Neural-network predictions for real and hypothetical materials.

With ML-r2SCAN, we obtain for tetragonal CaRh2GaSi in P4/nmm (remark: probably metallic, and in good metals electrons carry most of the heat) a κph,min of 0.90 W/(m K).
Calculations on Sr3Nb3MgS8 in R-3m with ML-r2SCAN+rVV10 (remark: probably metallic, and in good metals electrons carry most of the heat) yield a κph,min of 0.84 W/(m K).
With ML-r2SCAN+rVV10, we obtain for tetragonal BaSbSi in P4/nmm (remark: probably metallic, and in good metals electrons carry most of the heat) a κph,min of 0.394 W/(m K).
With ML-r2SCAN, we obtain for tetragonal CoNi2Rh in I4/mmm (remark: probably metallic, and in good metals electrons carry most of the heat) a κph,min of 1.33 W/(m K).
With ML-r2SCAN, we obtain for rhombohedral GeAs2S6 in R3 a κph,min of 0.567 W/(m K).
With ML-r2SCAN, we obtain for rhombohedral Mg2NiZn3 in R-3m (remark: probably metallic, and in good metals electrons carry most of the heat) a κph,min of 1.12 W/(m K).
With ML-r2SCAN, we obtain for tetragonal La2PdGa12 in P4/nbm (remark: probably metallic, and in good metals electrons carry most of the heat) a κph,min of 0.680 W/(m K).
Calculations on orthorhombic NiAgIn2 in Imm2 with ML-r2SCAN (remark: probably metallic, and in good metals electrons carry most of the heat) yield a κph,min of 0.628 W/(m K).
Calculations on tetragonal Ta4CrGe3 in I4/mcm with ML-r2SCAN (remark: probably metallic, and in good metals electrons carry most of the heat) yield a κph,min of 0.93 W/(m K).
Calculations on MoAsTe2 in P-3m1 with ML-r2SCAN+rVV10 yield a κph,min of 0.459 W/(m K).
With ML-r2SCAN, we obtain for La25Co18Ni12Ag5 in P2 (remark: probably metallic, and in good metals electrons carry most of the heat) a κph,min of 0.475 W/(m K).
Calculations on cubic ZrPdP in F-43m with ML-r2SCAN+rVV10 (remark: probably metallic, and in good metals electrons carry most of the heat) yield a κph,min of 0.84 W/(m K).